Machine-learning estimates, not calculations

At the surrogate HSE level, the carbon-vacancy pair (C(i)–V(O)) in monoclinic ZrO2 shows a binding energy (positive if they attract) (v_O(+2) + C_i(+4) → v_O–C_i(+6)) of -1.08 eV.